Output of a DFT surrogate for real and hypothetical materials:

Q: What does ML-HSE06 on a learned potential's paths give for Ni migration by the interstitial mechanism in NiF2 in R-3m (charge: 2, path: the easiest)?
A: The migration energy is 1.39 eV.